Output of a DFT surrogate for known or invented materials (not first-principles results):

Calculations on Cu diffusing interstitially in YIr₂Cu₄ in I4/mmm, #139 (path: the easiest) with ML-r2SCAN on a learned potential's paths yield a migration energy barrier of 0.48 eV.